Estimates from a network trained on simulations:

ML-r2SCAN, without spin-orbit coupling, over all directions gives monoclinic Ba18Si3As3P6N7 (P21/c) a me* of 0.92 mₑ. ML-r2SCAN+rVV10 predicts that rhombohedral Mo7CoI12 (R-3) has a me* of 6.8 mₑ. ML-r²SCAN predicts that monoclinic TlK2F5 (C2/m) has a me* of 0.87 mₑ. ML-r2SCAN+rVV10 predicts that monoclinic V3ScNa3O12F5 (Cc) has a me* of 13.8 mₑ. ML-r2SCAN, without spin-orbit coupling, over all directions gives Hf2SnSiO8 (I-42m) a me* of 0.59 mₑ. ML-r²SCAN predicts that Ca2GaNbO6 (P-1) has a me* of 1.64 mₑ. ML-r²SCAN predicts that tetragonal KSrAsO4·8H2O (I41md) has a me* of 0.53 mₑ. ML-r2SCAN+U gives orthorhombic AlInNiO4 (Imma) a me* of 0.33 mₑ. ML-r2SCAN+rVV10 gives triclinic U3LiRb2S8 (P1) a me* of 7.8 mₑ. ML-r2SCAN+U predicts that CrVO4-type TlPO4 has a me* of 0.40 mₑ. ML-r²SCAN gives tetragonal NiNaO2F4 (I4/mcm) a me* of 8.5 mₑ. ML-r²SCAN predicts that Ba2ScNpSe6 (P21/c) has a me* of 4.6 mₑ. ML-r2SCAN+rVV10 predicts that K3Na3MgBr8 (P41) has a me* of 0.38 mₑ. ML-r²SCAN predicts that tetragonal ordered AuIn0.5Al0.5Te2 (P4bm) has a me* of 0.30 mₑ. ML-r2SCAN+rVV10 predicts that orthorhombic SnInAgSe3 (Cmcm) has a me* of 0.34 mₑ. ML-r2SCAN+U predicts that orthorhombic Ta2CrO5N (Pmn21) has a me* of 1.16 mₑ. ML-r2SCAN+rVV10 predicts that rhombohedral CaNa2I4 (R-3m) has a me* of 0.66 mₑ. ML-r2SCAN+rVV10 predicts that tetragonal ordered Rb1.5K0.5Po (P-4m2) has a me* of 0.265 mₑ. ML-r2SCAN+U predicts that Ra3F10 (Ama2) has a me* of 15.2 mₑ. ML-r²SCAN gives orthorhombic Y2SiO4S (Pbcm) a me* of 1.25 mₑ. ML-r²SCAN gives trigonal Sn9Sc14SeO42 (P31) a me* of 0.95 mₑ. ML-r²SCAN gives monoclinic Cr2InK3S6 (C2/m) a me* of 2.20 mₑ. ML-r2SCAN+U predicts that monoclinic Pb2CuFeC4O15 (P21) has a me* of 4.3 mₑ. ML-r²SCAN predicts that monoclinic Ga3Ca3N5 (C2/c) has a me* of 0.267 mₑ. ML-r2SCAN+rVV10 gives K2BaMgSb2 (Pmc21) a me* of 0.28 mₑ. ML-r2SCAN+rVV10 gives hexagonal PaPbCl6 (P63mc) a me* of 11.9 mₑ. ML-r2SCAN+U predicts that orthorhombic WCr2SnO8 (Cmmm) has a me* of 1.31 mₑ. ML-r²SCAN predicts that monoclinic TaNiLaCaO6 (Pc) has a me* of 8.2 mₑ. ML-r²SCAN predicts that monoclinic Sn2Ag3Li3F21 (C2/c) has a me* of 19.5 mₑ. ML-r2SCAN+U predicts that rhombohedral GdVS2O8 (R-3) has a me* of 14.8 mₑ. ML-r2SCAN+rVV10 gives monoclinic ZnCl2·12H2O (P21/c) a me* of 0.51 mₑ. ML-r²SCAN gives orthorhombic ScLi5S4 (Immm) a me* of 0.70 mₑ.